Compound; Space group; Theory; Remark; Top optical phonon [cm-1]
CoRh₇; Fm3̄m, no. 225; ML-r2SCAN meta-GGA; without LO-TO splitting; 236